ML estimates for possibly hypothetical materials (not calculations).

When Fe2Bi23AsO40 in P1, no. 1 is calculated with ML-r²SCANh, the predicted Eg is 3.1 eV.

When the Al-terminated Ti3AlC2(0001)/Co(0001) interface is calculated with ML-r²SCAN+rVV10 (remark: this method failed a lab check), the work of separation (WoS) is 3.9 J m-2.

We ran ML-HSE06 hybrid DFT on GeSb4S7 in P2_1/m, no. 11 and found that its predicted Eg is 1.5 eV.

We ran ML-r²SCAN with HSE06 band edges on substitutional aluminum on the silicon site (Al_Si) in orthorhombic Ru2Si3 (under the most favorable growth conditions for the defect) (remark: further charges may be stable) and found that its formation energy (EF = Eg/2) is 0.2 eV.

When a neutral oxygen-site vacancy (V_O) in Ra2LiPO2N2 in P-1, no. 2 (O-rich conditions) is calculated with ML-r2SCAN meta-GGA, the ΔEf is 5.6 eV.

When La2Cu(SeO3)4 in P21/c is calculated with ML-r2SCAN meta-GGA, the formation energy is -1.7 eV atom⁻¹.

We ran ML-HSE06 hybrid DFT on ZnLaGe in C2, no. 5 and found that its predicted Eg is 0.0 eV.

We ran ML-r²SCAN with HSE06's shift on amorphous Mo83B10La7 oxide (remark: a learned potential made the glass; this method failed a lab check) and found that its predicted optical gap E_opt from Tauc extrapolation is 4.0 eV.

When C8H8N2 in P2_12_12_1, no. 19 is calculated with ML-r²SCAN+rVV10, the hole mass is 6 m_0.

We ran ML-HSE06 hybrid DFT on an iron antisite on the lithium site (Fe_Li) in FeLi5O4 in Pc, no. 7 (remark: further charges may be stable) and found that its (+/0) donor level above the valence band is 3.8 eV.

When substitutional cerium on the hafnium site (Ce_Hf) in cubic Mo2HfO8 in P2_13, no. 198 is calculated with ML-r²SCAN with HSE06 band edges (remark: further charges may be stable), the (0/-) acceptor level above the valence band is 3.6 eV.

When substitutional bismuth on the selenium site (Bi_Se) in Ge4Se9 in Pca2_1, no. 29 is calculated with ML-DD-RSH-CAM (remark: further charges may be stable), the (+/0) donor level above the valence band is 1.3 eV.

When PtPdRhTi in Pmmm, no. 47 is calculated with ML-r2SCAN meta-GGA, the bulk modulus is 237 GPa.

We ran ML-r²SCAN+rVV10 with HSE06 band edges on Nb(110) deposited on hexagonal CdSe(10-10) (remark: this method failed a lab check) and found that its n-type Schottky barrier is -0.1 eV.

We ran ML-r2SCAN meta-GGA on an isolated Zn impurity in Ti in P6_3/mmc, no. 194 and found that its solution energy referenced to the solute's elemental chemical potential is -0.3 eV.

We ran ML-r2SCAN meta-GGA on the Pd5In3/BP(110) interface and found that its interfacial energy per unit area (γ_int) is 1.7 J m-2.

When P63/mmc Nd(0001) on P42/mnm SnO2(101) is calculated with ML-r²SCAN+rVV10 (remark: this method failed a lab check), the work of interfacial separation is 4.9 J m-2.

We ran ML-r2SCAN meta-GGA on Ga5Sc15Eu12(121) surface in Pbam, no. 55 and found that its surface formation energy is 0.9 J m-2.

We ran an ML model of the study of adsorption in HSE06 (starting from r²SCAN+rVV10's structures) on CrVFe2(211) surface in Fm-3m, no. 225 and found that its energy of adsorption of HCOO from the Heyd–Scuseria–Ernzerhof (HSE06) functional is -3.0 eV.

When the Bi2Al4O9(100)/PbBi2S4(001) heterojunction is calculated with ML-r²SCAN+rVV10 with HSE06 band edges, the Ev(Bi2Al4O9) - Ev(PbBi2S4) is -0.7 eV.

We ran ML-r²SCAN+rVV10 on (Ta2O5)0.439(GeO2)0.46(BaO)0.101 glass (remark: a learned potential made the glass) and found that its modulus of elasticity is 77 GPa.

We ran ML-r²SCAN+rVV10 with HSE06 band edges on the BiS2(110)/Ag5SbS4(010) heterojunction and found that its Ev(BiS2) - Ev(Ag5SbS4) is 0.1 eV.

We ran ML-r²SCAN+rVV10 with HSE06 band edges on single-layer ZrS2 on a CoSi2(110) electrode (remark: this method failed a lab check) and found that its n-type Schottky barrier is 0.4 eV.

When Ag19Ge47Se10S24 glass is calculated with ML-r²SCAN+rVV10 (remark: a learned potential made the glass), the material density is 5.3 g/cc.

We ran ML-r²SCAN+rVV10 with HSE06 band edges on the GaAs(110)/Sr2GeSe4(100) heterojunction and found that its Ev(GaAs) - Ev(Sr2GeSe4) is 1.4 eV.

When the Mg2Er/InGaP2(110) interface is calculated with ML-r2SCAN meta-GGA, the interfacial energy per unit area (γ_int) is -1.3 J m-2.

We ran ML-DD-RSH-CAM on Fr on Ba's site in BaSi7N10 in Pc (remark: further charges may be stable) and found that its (0/-) acceptor level above the valence band is 1.6 eV.

We ran ML-r²SCAN+rVV10 with HSE06 band edges on Pm-3m TaIr3(110) on P-3m1 Ge2Sb2Te5(0001) (remark: this method failed a lab check) and found that its n-type Schottky barrier is 0.1 eV.

We ran an ML model of a learned potential on Ga8Al8Ge25Se59 glass and found that its mass density ρm is 4.4 g/cc.

We ran ML-r²SCAN+rVV10 on Si19Te52S29 glass (remark: a learned potential made the glass) and found that its material density is 4.1 g/cc.

When HfSc3C2(10-17) surface in R-3m, no. 166 is calculated with ML-BEEF-vdW, on RPBE's structures, the energy of adsorption Ead of hydrogen at the BEEF-vdW level is -1.2 eV.

We ran ML-r²SCAN+U and HSE06 on Sn2InLuO8 in Ccce, no. 68 and found that its total (electronic + ionic) dielectric constant is 14.